Neural-network predictions (not simulated directly).

ML-r2SCAN run on Ni8RuPt2 (space group P-1) finished: ε″ (interband, 1 eV) = 58
ML-r2SCAN run on InNiP8 (space group P-31c) finished: ε″ (interband, 1 eV) = 17
ML-r2SCAN run on HfMgZn3Sn3Ir (space group P-3m1) finished: ε″ (interband, 1 eV) = 29
ML-r2SCAN run on Y5AuIn4 (space group P4/mmm) finished: ε″ (interband, 1 eV) = 32
ML-r2SCAN run on YScIn (space group #189) finished: ε″ (interband, 1 eV) = 30
ML-r2SCAN run on La2Al5Ga5Ir2Pt2 (space group #123) finished: ε″ (interband, 1 eV) = 30
ML-r2SCAN run on Zr2PAs (space group #194) finished: ε″ (interband, 1 eV) = 34
ML-r2SCAN run on Pd5Hf (space group #12) finished: ε″ (interband, 1 eV) = 33
ML-r2SCAN run on Ti6CoCu (space group #200) finished: ε″ (interband, 1 eV) = 51
ML-r2SCAN run on SrCa2Zn2 (space group #127) finished: ε″ (interband, 1 eV) = 30
ML-r2SCAN run on SrPtAl2Ge (space group I4mm) finished: ε″ (interband, 1 eV) = 13
ML-r2SCAN run on Sr2MgGa3As4 (space group P-4m2) finished: ε″ (interband, 1 eV) = 7
ML-r2SCAN run on CaTi2Ge2 (space group P4/mbm) finished: ε″ (interband, 1 eV) = 25
ML-r2SCAN run on Cu5ZnSb (space group #63) finished: ε″ (interband, 1 eV) = 43
ML-r2SCAN run on CaYRh4Sn2 (space group #187) finished: ε″ (interband, 1 eV) = 31
ML-r2SCAN run on Y3CoAg2 (space group #65) finished: ε″ (interband, 1 eV) = 24
ML-r2SCAN run on Sr3CaCu4P8 (space group #63) finished: ε″ (interband, 1 eV) = 10
ML-r2SCAN run on Nb3WC4 (space group R-3m) finished: ε″ (interband, 1 eV) = 30
ML-r2SCAN run on Pt5Ba2 (space group Cmcm) finished: ε″ (interband, 1 eV) = 23
ML-r2SCAN run on PdZn2 (space group #65) finished: ε″ (interband, 1 eV) = 26
ML-r2SCAN run on Gd15TaGa9Co3 (space group P2/m) finished: ε″ (interband, 1 eV) = 32
ML-r2SCAN run on Sr2Hf2GaAg3 (space group Pmmn) finished: ε″ (interband, 1 eV) = 26
ML-r²SCAN+rVV10 run on TiSbTe4 (space group C2/m) finished: ε″ (interband, 1 eV) = 21
ML-r2SCAN run on Nb4GaTe5 (space group #12) finished: ε″ (interband, 1 eV) = 16